# Learned estimates of DFT results for materials that may not exist (not simulated directly)

Task: estimate the ML-r²SCAN+rVV10 result for ZnAlPSe (R3m, No. 160) (300 K).
Answer: κL along c 19.1 W/(m·K)